Surrogate-model predictions for possibly hypothetical materials (not calculations).

CaCoO3 (P21/m)
functional: ML-PBEsol+U
total infrared intensity: 3712 km/mol